Surrogate-model predictions

With ML-estimated r2SCAN+rVV10, we obtain for a cubic NiSi₂(111)/rhombohedral TlSbTe₂(0001) junction (remark: this method failed a lab check: work of separation) a work of separation of 0.46 J/m².

With ML-estimated r2SCAN+rVV10, we obtain for R-3m Al4C3(0001) on P4/mbm RbAlF4(100) a work of separation of 0.49 J/m².

Calculations on Fm-3m TiN(100) on Pm-3m Ti3AlC(100) with ML-estimated r2SCAN+rVV10 yield a work of separation of 4.4 J/m².

Calculations on a rhombohedral TlBiTe₂(011̄2)/cubic Li₃Sb(111) junction with ML-estimated r2SCAN+rVV10 yield a work of separation of 0.57 J/m².